Estimates, from a fitted model

# ML-estimated mean atomic volume [Å³]; ML-estimated thermal conductivity λ [W/(m K)]
Fe2Ba3Cu2F16 (iron barium copper fluoride) is 13.80, 1.5
Zn3Ge6O8N8H10 is 11.27, 4.1
Li4Rb2Ni2O5 (lithium rubidium nickel oxide) is 13.64, 1.8
NiDyH3SeO7 is 10.69, 1.8
Ti2Tb2Se2O5 (I4/mmm, No. 139) is 15.66, 2.4
VCeSH3O7 is 10.93, 1.8
Bi7ReH5I2O2 is 23.0, 0.8
Ba2MgZrO6 (barium magnesium zirconium oxide) (P2_1/c, No. 14) is 14.15, 3.7
SmFe0.5Ru0.5AsO0.65F0.35 is 16.98, 2.2
Hg0.96Cd0.04Te (mercury cadmium telluride) is 33.6, 1.2
Mg5ZnGa6Se15 (magnesium zinc gallium selenide) is 24.2, 2.4
Cs3AsS4 is 35.2, 0.77
TiH5C5F3 is 10.99, 2.1
Nd2SeI2O11 is 15.16, 1.2
HoMnB4 is 9.61, 19
intermetallic Ce7Co6Sn23 is 23.1, 4.5